- osmium(0001) in contact with scandium oxide (110): ML-r2SCAN+rVV10 with HSE06 band edges barrier height ΦBn 2.42 eV
- CuPd(110) in contact with yttrium tantalate (−111): ML-r2SCAN+rVV10 with HSE06 band edges barrier height ΦBn 2.15 eV
- molybdenum(110) in contact with lanthanum scandate (100): ML-r2SCAN+rVV10 with HSE06 band edges barrier height ΦBn 1.66 eV
- potassium(110) in contact with yttrium orthosilicate (001): ML-r2SCAN+rVV10 with HSE06 band edges barrier height ΦBn 1.94 eV
- gold(001) in contact with lanthanum indate (100): ML-r2SCAN+rVV10 with HSE06 band edges barrier height ΦBn 2.03 eV
- rhodium(001) in contact with lead tungstate (001): ML-r2SCAN+rVV10 with HSE06 band edges barrier height ΦBn 1.91 eV
- Fe(110) on CaMoO4(001) (scheelite structure): ML-r2SCAN+rVV10 with HSE06 band edges barrier height ΦBn 0.69 eV
- Cu3Au(111) in contact with lithium fluoride (110): ML-r2SCAN+rVV10 with HSE06 band edges barrier height ΦBn 6.16 eV
- Ni(001) on KCl(110) (rock salt structure): ML-r2SCAN+rVV10 with HSE06 band edges barrier height ΦBn 2.26 eV
- rhodium(111) in contact with Sn-terminated strontium stannate (010): ML-r2SCAN+rVV10 with HSE06 band edges barrier height ΦBn 1.28 eV
- cobalt(0001) in contact with lanthanum gallate (100): ML-r2SCAN+rVV10 with HSE06 band edges barrier height ΦBn 1.98 eV
- rhenium(0001) in contact with diamond-structured carbon(110): ML-r2SCAN+rVV10 with HSE06 band edges barrier height ΦBn 4.21 eV
- Al3Sc(111) on ZrO2(001) (baddeleyite structure): ML-r2SCAN+rVV10 with HSE06 band edges barrier height ΦBn 0.93 eV
- titanium(0001) in contact with Ca-terminated calcium titanate (010): ML-r2SCAN+rVV10 with HSE06 band edges barrier height ΦBn 0.20 eV
- Hf(0001) on HfSiO4(100) (zircon structure): ML-r2SCAN+rVV10 with HSE06 band edges barrier height ΦBn 2.21 eV
- nickel(111) in contact with scandium disilicate (110): ML-r2SCAN+rVV10 with HSE06 band edges barrier height ΦBn 2.07 eV
- lanthanum(001) in contact with calcium tungstate (001): ML-r2SCAN+rVV10 with HSE06 band edges barrier height ΦBn 0.78 eV
- osmium(0001) in contact with Mg-terminated potassium magnesium fluoride (001): ML-r2SCAN+rVV10 with HSE06 band edges barrier height ΦBn 5.12 eV
- palladium(001) in contact with tantalum pentoxide (110): ML-r2SCAN+rVV10 with HSE06 band edges barrier height ΦBn 2.34 eV
- rhenium(0001) in contact with tetragonal zirconia-structured hafnium oxide (001): ML-r2SCAN+rVV10 with HSE06 band edges barrier height ΦBn 2.01 eV
- TiAl(101) on SiO2(0001) (quartz structure): ML-r2SCAN+rVV10 with HSE06 band edges barrier height ΦBn 2.26 eV
- molybdenum(110) in contact with diamond-structured carbon(110): ML-r2SCAN+rVV10 with HSE06 band edges barrier height ΦBn 4.14 eV
- lead(001) in contact with zinc oxide (10−10): ML-r2SCAN+rVV10 with HSE06 band edges barrier height ΦBn -0.05 eV
- lead(111) in contact with tantalum pentoxide (100): ML-r2SCAN+rVV10 with HSE06 band edges barrier height ΦBn 0.40 eV
- Ag(111) on Nb2O5(100) (B-type pentoxide structure): ML-r2SCAN+rVV10 with HSE06 band edges barrier height ΦBn 0.28 eV
- K(110) on Pb-ended PbTiO3(100) (tetragonal perovskite structure): ML-r2SCAN+rVV10 with HSE06 band edges barrier height ΦBn 0.47 eV
- platinum(111) in contact with lithium niobate (11−20): ML-r2SCAN+rVV10 with HSE06 band edges barrier height ΦBn 1.52 eV
- RuAl(110) on GaN(10−10) (wurtzite structure): ML-r2SCAN+rVV10 with HSE06 band edges barrier height ΦBn 1.41 eV
- Rh(111) on ZrO2(101) (tetragonal zirconia structure): ML-r2SCAN+rVV10 with HSE06 band edges barrier height ΦBn 2.28 eV
- copper(001) in contact with baddeleyite-structured zirconia(111): ML-r2SCAN+rVV10 with HSE06 band edges barrier height ΦBn 1.26 eV
- titanium(0001) in contact with lanthanum oxychloride (001): ML-r2SCAN+rVV10 with HSE06 band edges barrier height ΦBn 1.17 eV
- molybdenum(110) in contact with corundum-structured indium oxide (11−20): ML-r2SCAN+rVV10 with HSE06 band edges barrier height ΦBn -0.74 eV